tetragonal NaLaTiO4 in P4/nmm, tetragonal / ML-DFT (r2SCAN) / ionic dielectric constant: 28
orthorhombic In2Ga3P3S3 in Pmm2, orthorhombic / ML-DFT (r2SCAN) / ionic dielectric constant: 4.0